These calculated values have been blurred a little, so none is exact

monoclinic HfO2 (P21/c), C on O's site next to Sn on Hf's site
functional: approximate DFT-HSE06
association energy (isolated defects minus complex) for neutral pair from neutral constituents: 1.23 eV

monoclinic zirconium dioxide (P2₁/c), Ca-Ca pair (Ca_Zr–Ca_Zr)
functional: approximate DFT-HSE06
remark: the host may rearrange around Ca_Zr–Ca_Zr(0); the host may rearrange around Ca_Zr(0)
association energy (isolated defects minus complex) for neutral pair from neutral constituents: 0.47 eV